Calculated results with some random noise added

[approximate HSE06] wurtzite AlN, Ga_Al-N_i complex: binding energy (positive if they attract) (between neutral defects) = -0.36 eV
[approximate HSE06] monoclinic ZrO2, nearest-neighbour configuration of a single Ti atom replacing Zr and La substituting for Zr: ε(0/-1) referenced to the valence band edge = 1.05 eV